| crystal | symmetry | theory | lead of parallel spins over the best other order [meV per magnetic atom] |
|---|---|---|---|
| Fe2NiAl2 | I4/mmm | ML-r²SCAN | 7 |